Within ML-r2SCAN, Nb5 Pb1 Se8 (C2/m) is found to have a ρ0λ product of 48.3 ×10⁻¹⁶ Ω m². Within ML-r2SCAN, Cu1 Pd2 Sb1 (Pmmn) is found to have a ρ0λ product of 11.7 ×10⁻¹⁶ Ω m². Within ML-r2SCAN, Ta3Nb4Mo8Pt9 (Pmna) is found to have a ρ0λ product of 18.9 ×10⁻¹⁶ Ω m². Ca3 N1 (P63/mcm) was studied in ML-r²SCAN+rVV10, where its ρ0λ product equals 23.5 ×10⁻¹⁶ Ω m². Au1 Hf1 Ir1 (Imm2) was studied in ML-r2SCAN, where its ρ0λ product equals 15.8 ×10⁻¹⁶ Ω m². SrAgAu (Pnma) was studied in ML-r2SCAN, where its ρ0λ product equals 21.9 ×10⁻¹⁶ Ω m². Bi2 Hf1 In1 (R-3m) was studied in ML-r²SCAN+rVV10, where its ρ0λ product equals 15.8 ×10⁻¹⁶ Ω m². Within ML-r2SCAN, SnVRuSb (F-43m) is found to have a ρ0λ product of 28.4 ×10⁻¹⁶ Ω m². Ba1 Ga1 In2 P1 (P3m1) was studied in ML-r2SCAN, where its ρ0λ product equals 110 ×10⁻¹⁶ Ω m². Within ML-r2SCAN, Eu1 In4 (C2/m) is found to have a ρ0λ product of 32.1 ×10⁻¹⁶ Ω m². Within ML-r2SCAN, Au1 Ga3 Nb1 Pt10 (I4mm) is found to have a ρ0λ product of 21.1 ×10⁻¹⁶ Ω m². LaScIr2Al (I-4) was studied in ML-r2SCAN, where its ρ0λ product equals 22.5 ×10⁻¹⁶ Ω m². Ca4AsSe2 (Cmcm) was studied in ML-r²SCAN+rVV10, where its ρ0λ product equals 607 ×10⁻¹⁶ Ω m². Within ML-r2SCAN, Ba3 In6 Ir2 Pd4 (C2) is found to have a ρ0λ product of 24.9 ×10⁻¹⁶ Ω m². Ga13 Ir2 La4 Pd7 Y1 (P-6) was studied in ML-r2SCAN, where its ρ0λ product equals 21.3 ×10⁻¹⁶ Ω m². Ag2 Au9 Hf1 (P4/mmm) was studied in ML-r2SCAN, where its ρ0λ product equals 14.9 ×10⁻¹⁶ Ω m². Within ML-r2SCAN, SrIr4Sb6 (Fmm2) is found to have a ρ0λ product of 57.0 ×10⁻¹⁶ Ω m². Within ML-r2SCAN, Cu1 P4 Si3 (Fmm2) is found to have a ρ0λ product of 25.6 ×10⁻¹⁶ Ω m². Al8 Sr1 Y3 (R3m) was studied in ML-r2SCAN, where its ρ0λ product equals 17.8 ×10⁻¹⁶ Ω m². Ba1 Rh3 Sn18 Sr1 (R-3m) was studied in ML-r2SCAN, where its ρ0λ product equals 34.7 ×10⁻¹⁶ Ω m². Na3NbCo8 (R3m) was studied in ML-r2SCAN, where its ρ0λ product equals 16.2 ×10⁻¹⁶ Ω m². Within ML-r2SCAN, Ir16 Si31 (I-43m) is found to have a ρ0λ product of 34.9 ×10⁻¹⁶ Ω m². Ca2TiRh4As3 (P-4m2) was studied in ML-r2SCAN, where its ρ0λ product equals 26.4 ×10⁻¹⁶ Ω m². AgCuSn2 (P4/nmm) was studied in ML-r2SCAN, where its ρ0λ product equals 10.8 ×10⁻¹⁶ Ω m². Cu3 Fe12 Sr1 (P4/mmm) was studied in ML-r2SCAN, where its ρ0λ product equals 13.4 ×10⁻¹⁶ Ω m². Sr2Y6Al12Ir5Rh3 (P4mm) was studied in ML-r2SCAN, where its ρ0λ product equals 21.6 ×10⁻¹⁶ Ω m². Within ML-r2SCAN, Al4 Ir1 Ni1 Rh2 (R-3m) is found to have a ρ0λ product of 13.5 ×10⁻¹⁶ Ω m². Within ML-r2SCAN, MnNi6Zn2 (Fmmm) is found to have a ρ0λ product of 9.8 ×10⁻¹⁶ Ω m². Al4 Cr3 Ga3 Pt6 (Cm) was studied in ML-r2SCAN, where its ρ0λ product equals 27.5 ×10⁻¹⁶ Ω m². Within ML-r2SCAN, Ba3 Rh1 Se5 (C2/m) is found to have a ρ0λ product of 78 ×10⁻¹⁶ Ω m². Within ML-r2SCAN, Cu1 Ni1 Sb4 (P21/c) is found to have a ρ0λ product of 15.9 ×10⁻¹⁶ Ω m². Within ML-r2SCAN, Al2 Mg3 Si1 Te1 (Imm2) is found to have a ρ0λ product of 26.3 ×10⁻¹⁶ Ω m².